formula	space group	theory	specific surface energy [J/m2]
(21$\bar{3}$0)-oriented Rh$_3$As$_4$ surface	P6$_3$/m, No. 176	ML-PBEsol	1.06